Surrogate-model predictions

| Crystal | Space group | System | Theory | Remark | Result |
|---|---|---|---|---|---|
| o-HfO2 | Pca21 | one Ag atom in place of a host Hf atom with substitutional Sn on the Hf site as its nearest neighbour | ML-predicted HSE06 | shallow levels aren't counted | E(-1/-2) − E_VBM 1.68 eV |
| α-Al2O3 | - | Na substituting for Al next to a single Na atom replacing Al | ML-HSE06 | - | binding energy for E_F pinned at the valence band's top 0.75 eV |